Learned estimates of DFT results for materials that may not exist

With ML-HSE06, we obtain for Zr3Rh4Cu in Pmmm an estimated E_g of 0.00 eV.